Estimated by a model fitted to DFT

Calculations on Ir$_{2}$Si(001) deposited on Be(0001) with ML-predicted r2SCAN+rVV10 yield an interface separation energy of 3.8 J m-2. With ML-predicted r2SCAN+rVV10, we obtain for Co$_{2}$FeAl(110) deposited on Pt$_{2}$Si(112) an interface separation energy of 4.3 J m-2. With ML-predicted r2SCAN+rVV10, we obtain for KDyS$_{2}$(0001) deposited on KAuO$_{2}$(001) an interface separation energy of 0.8 J m-2. Calculations on TbHg(100) deposited on GeAsSe(001) with ML-predicted r2SCAN+rVV10 (remark: this method failed a lab check: work of separation) yield an interface separation energy of 2.8 J m-2.